Estimates for ideal, clean interfaces

ML-estimated r2SCAN+rVV10 gives P21/c As2Se3(010) on R-3m RbYS2(10-14) a work of separation of 0.37 J/m².
ML-estimated r2SCAN+rVV10 gives Pb(001) on a Ta₃N₅(011) substrate (remark: this method failed its lab check) a work of separation of 0.71 J/m².
ML-estimated r2SCAN+rVV10 gives Fm-3m PtIn2(111) on P43212 Cu2S(102) (remark: this method failed a lab check: work of separation) a work of separation of 1.07 J/m².
ML-estimated r2SCAN+rVV10 predicts that P21/m TaSe3(001) on Fm-3m SrF2(111) (remark: this method failed a lab check: work of separation) has a work of separation of 0.24 J/m².
ML-estimated r2SCAN+rVV10 predicts that CuAu(101) on an anatase-structured TiO₂(101) substrate (remark: this method failed a lab check: a work of adhesion's change between two substrates) has a work of separation of 0.65 J/m².
ML-estimated r2SCAN+rVV10 predicts that a film of Cmcm ZrSi(111) on P3̄m1 BaMg₂P₂(101̄1) (remark: this method failed a lab check: work of separation) has a work of separation of 1.04 J/m².
ML-estimated r2SCAN+rVV10 gives a film of Fm3̄m LaH₂(111) on Pbcn W₂C(101) a work of separation of 2.81 J/m².
ML-estimated r2SCAN+rVV10 gives a film of P6/mmm AlB₂(0001) on Cmcm ZrGe₂(010) a work of separation of 3.27 J/m².
ML-estimated r2SCAN+rVV10 gives a film of I4/mcm Cr₅B₃(001) on Pm3̄m SrTiO₃(110) (remark: this method failed a lab check: work of separation) a work of separation of 2.64 J/m².
ML-estimated r2SCAN+rVV10 predicts that a film of Cmcm NiB(111) on F4̄3m ZnSe(110) (remark: this method failed a lab check: work of separation) has a work of separation of 0.64 J/m².
ML-estimated r2SCAN+rVV10 predicts that a film of P2₁/c LaTaO₄(100) on Cmc2₁ Bi₂SiO₅(110) has a work of separation of 1.63 J/m².
ML-estimated r2SCAN+rVV10 gives a film of P6₃/mmc Os(0001) on Fd3̄m LuIr₂(111) a work of separation of 5.32 J/m².
ML-estimated r2SCAN+rVV10 gives a film of P6₃/mmc AlTi₄N₃(0001) on Pm3̄n Nb₃Au(110) a work of separation of 4.47 J/m².
ML-estimated r2SCAN+rVV10 gives Pd(111) on a zinc blende-structured SiC(110) substrate (remark: this method failed its lab check) a work of separation of 3.8 J/m².
ML-estimated r2SCAN+rVV10 gives a film of Fm3̄m Co₂MnSi(111) on I4/mcm Hf₂Ge(112) a work of separation of 4.11 J/m².
ML-estimated r2SCAN+rVV10 predicts that Pbca HfO2(001) on Pcca BiGaO3(100) has a work of separation of 1.78 J/m².